Note: every value here is a machine-learned estimate of the named method's result; none was calculated or measured. Some random noise has been added.

With the estimated DFT-HSE06 functional, the incremental interstitial binding energy for the C_i defect attached to a vacancy decorated with four Bi on adjacent substitutional sites in Si (remark: all defects neutral) works out to about 0.6 eV.
For Ir(111) on rutile-structured RuO2(101) with 3.1 atoms of H per square nanometre trapped beneath the film (remark: not checked against measurements), estimated DFT-r2SCAN gives the relaxed interfacial work of separation as 1.63 J/m^2.
Modelling C at a site normally held by Si at the plane of contact between TiPt3 and Si(001) (remark: an idealized interface) with estimated DFT-r2SCAN, one finds that the segregation energy is -0.6 eV.
The predicted interfacial segregation energy for P on the Si sublattice at the plane of contact between ScNi2Ga (relaxed from COD 1523490) and Si(001) (remark: an idealized interface), using estimated DFT-r2SCAN, is -1.4 eV.
With the estimated DFT-HSE06 functional, the pair binding energy (neutral defects, isolated defects minus complex) for a complex of Sc incorporated on the Ge sublattice and Sr incorporated on the Si sublattice in zinc-blende Si0.5Ge0.5 (ordered arrangement of the alloy atoms) works out to 3.1 eV.
Applied to the Zn interstitial located at the Si(001)/Hf0.5Zr0.5O1.45N0.36 boundary (remark: an idealized interface; a learned potential made the glass), estimated DFT-r2SCAN gives the segregation energy (dopant energy at the best interface site minus that inside the semiconductor) as -2.3 eV.
The estimated DFT-HSE06 functional places the association energy for neutral defects (positive = bound) for a Co–Ni defect pair (Coᵢ–Niᵢ) in zinc-blende Si₀.₅Ge₀.₅ (atomically ordered alloy) at about 1.2 eV.
We report the estimated DFT-HSE06 binding energy (positive if they attract) (between neutral defects) for Bi on Ge's site next to interstitial Pt in diamond-cubic Ge (Fd-3m) as 0.6 eV.
This section concerns pseudobrookite-structured Ta3N5(110) coated with Ag(111), with 7.1e14 atoms/cm² of O at the boundary (remark: not checked against measurements), whose separation energy per unit area (after relaxation, impurity kept on the side that minimizes the energy) in estimated DFT-r2SCAN is 0.78 J/m^2.
Note that the estimated DFT-r2SCAN minimum segregation energy (interface minus semiconductor interior, at the most favourable site) for a single Mn interstitial at the interface of ZrGe2 on Si(001) (remark: an idealized interface) is about -2.08 eV.
The interfacial work of separation (both surfaces relaxed, impurity retained by the one that binds it more strongly) obtained with estimated DFT-r2SCAN for ζ-Fe2N-structured W2C(101) coated with Tl(0001), with Ti at a dose of 1.2e15 cm^-2 at the boundary (remark: not checked against measurements) is 2.0 J/m^2.
For diamond cubic Si (Fd-3m) containing interstitial B attached to the vacancy-dopant cluster Be2V, we find the estimated DFT-HSE06 trapping energy (energy released when the neutral cluster binds one more neutral interstitial) to be about 4.7 eV.
